Surrogate-model predictions

| crystal | theory | remark | result |
|---|---|---|---|
| VNi₃ (001)/PdCoO₂ (0001) interface | ML-r2SCAN+rVV10 | - | interface separation energy 6.1 J/m^2 |
| P-6m2 TaN(10-10) on I41md NbP(103) | ML-r2SCAN+rVV10 | - | interface separation energy 1.3 J/m^2 |
| YNi₂ (111)/Nb (110) interface | ML-r2SCAN+rVV10 | - | interface separation energy 3.2 J/m^2 |
| I4/mmm NbGa3(001) on C2/m Ta2Te3(20-1) | ML-r2SCAN+rVV10 | - | interface separation energy 0.7 J/m^2 |
| Ta₂N (0001)/Pd (110) interface | ML-r2SCAN+rVV10 | - | interface separation energy 5.5 J/m^2 |
| Ni₂Si (100)/TiAl₃ (101) interface | ML-r2SCAN+rVV10 | - | interface separation energy 4.3 J/m^2 |
| Cmcm ZrSi2(010) on Pm-3m TiRe(100) | ML-r2SCAN+rVV10 | - | interface separation energy 6.1 J/m^2 |
| LaAsTe (001)/CaZn₂P₂ (101̄1) interface | ML-r2SCAN+rVV10 | - | interface separation energy 0.8 J/m^2 |
| Pt₂Si (100)/Cu₂CdSiS₄ (110) interface | ML-r2SCAN+rVV10 | this method failed a lab check: work of separation | interface separation energy 0.9 J/m^2 |
| C2/c Cu6Sn5(100) on Pnma ScAlO3(100) | ML-r2SCAN+rVV10 | this method failed a lab check: work of separation | interface separation energy 0.9 J/m^2 |
| SrPd₂ (111)/LaMg₃ (111) interface | ML-r2SCAN+rVV10 | - | interface separation energy 2.5 J/m^2 |
| Pm-3m Cu3Au(100) on P42/nmc HfO2(001) | ML-r2SCAN+rVV10 | this method failed a lab check: work of separation | interface separation energy 1.2 J/m^2 |
| Mg (101̄0)/SiS₂ (100) interface | ML-r2SCAN+rVV10 | this method failed a lab check: work of separation | interface separation energy 0.2 J/m^2 |
| C2/m TiO(201) on I41md NbP(101) | ML-r2SCAN+rVV10 | - | interface separation energy 2.8 J/m^2 |
| Pm-3m SrMnO3(110) on P-43m Cu3NbSe4(110) | ML-r2SCAN+rVV10 | - | interface separation energy 0.9 J/m^2 |
| Hf (0001)/Ac (100) interface | ML-r2SCAN+rVV10 | - | interface separation energy 2.3 J/m^2 |
| Ag (111)/Ru₅Si₃ (010) interface | ML-r2SCAN+rVV10 | - | interface separation energy 2.6 J/m^2 |
| FeNi (001)/MgPd (110) interface | ML-r2SCAN+rVV10 | - | interface separation energy 2.8 J/m^2 |
| RuAl (110)/CsS (011) interface | ML-r2SCAN+rVV10 | this method failed a lab check: work of separation | interface separation energy 1.3 J/m^2 |
| TaB (010)/Y₂Ti₂O₇ (100) interface | ML-r2SCAN+rVV10 | this method failed a lab check: work of separation | interface separation energy 2.1 J/m^2 |
| Ru (0001)/Mg (0001) interface | ML-r2SCAN+rVV10 | - | interface separation energy 3 J/m^2 |
| YB₄ (001)/Ti₉Se₂ (010) interface | ML-r2SCAN+rVV10 | - | interface separation energy 3.6 J/m^2 |
| Sr₃SnO (100)/Sb₂Te (0001) interface | ML-r2SCAN+rVV10 | - | interface separation energy 1.2 J/m^2 |
| P-31m Ta2N(11-2-1) on P-6m2 InSe(0001) | ML-r2SCAN+rVV10 | this method failed a lab check: work of separation | interface separation energy 1.4 J/m^2 |
| Pd (111)/OsP₂ (010) interface | ML-r2SCAN+rVV10 | this method failed a lab check: work of separation | interface separation energy 3.6 J/m^2 |
| Co₂AlSi₂ (0001)/K₂PdCl₆ (111) interface | ML-r2SCAN+rVV10 | this method failed a lab check: work of separation | interface separation energy 0.9 J/m^2 |
| V (110)/MoB₂ (011̄2) interface | ML-r2SCAN+rVV10 | this method has passed no lab check, and failed one on pairs that react | work of interfacial separation per unit area 5.4 J/m^2 |
| ZrW₂ (100)/SiSe₂ (010) interface | ML-r2SCAN+rVV10 | this method failed a lab check: work of separation | interface separation energy 2.6 J/m^2 |
| PtP₂ (100)/AgAlS₂ (101) interface | ML-r2SCAN+rVV10 | - | interface separation energy 1.1 J/m^2 |
| tetragonal BaTiO₃ (110)/SrY₂O₄ (001) interface | ML-r2SCAN+rVV10 | - | interface separation energy 1.8 J/m^2 |
| ZrTe₂ (0001)/Ti₆O (0001) interface | ML-r2SCAN+rVV10 | - | interface separation energy 2 J/m^2 |
| Ag (001)/baddeleyite-structured ZrO₂ (001) interface | ML-r2SCAN+rVV10 | this method failed a lab check: a work of adhesion's change between two substrates | work of interfacial separation per unit area 0.8 J/m^2 |